Machine-learning estimates, not calculations

Formula & Case & Theory & Result \\
\hline
GaSb-I & C on Sb's site next to Ge on Ga's site & surrogate HSE06 & pair binding energy at total charge 0 0.17 eV \\
cubic GaAs & Cu substituting for Ga next to Re substituting for Ga & ML-estimated HSE06 & binding energy for E_F pinned at the valence band's top 0.45 eV \\